Properties predicted by machine learning for materials that may not exist (not calculations):

- tetragonal YbFeTc3P3 (ytterbium iron technetium phosphide) (space group I4mm, #107): ML-r2SCAN reflectance at 550 nm 49.9 %
- Li4NiAu3F3 (space group C2/m): ML-r2SCAN ħω_p (intraband, unscreened) 3.94 eV